According to ML-r²SCAN, a neutral Ba vacancy defect in BaIrO$_{3}$ (barium iridate) [C2/c] (Ba-rich chemical potentials) has a formation energy of 6.71 eV.